Surrogate-model predictions.

cubic Lu2O3 (110) on cubic Si (100), fit 4 by ML-r2SCAN+rVV10 with HSE06 band edges -> valence band offset ΔE_v (positive if lower in Si) -3.56 eV
Pna21 MgGeN2(010) on R-3m Sr2NBr(0001), fit 2 by ML-r2SCAN+rVV10 with HSE06 band edges -> valence band offset ΔE_v (positive if lower in Sr2NBr) -0.47 eV
tetragonal BiOCl (001) on rhombohedral RbHoSe2 (10-14) by ML-r2SCAN+rVV10 with HSE06 band edges (remark: 4f levels left out) -> valence band offset ΔE_v (positive if lower in RbHoSe2) -3.19 eV
orthorhombic Ag2BaSnS4 (001) on cubic Si (111) by ML-r2SCAN+rVV10 with HSE06 band edges -> valence band offset ΔE_v (positive if lower in Si) 0.13 eV